Approximate values from a learned model (not simulated directly):

Ba10Mg8PaIn2 (space group P1) by ML-r²SCAN => absorptive part of the interband relative permittivity at 2 eV 12.9
In$_4$AgMg$_3$ (space group C2/m, monoclinic) by ML-r²SCAN => absorptive part of the interband relative permittivity at 2 eV 18.8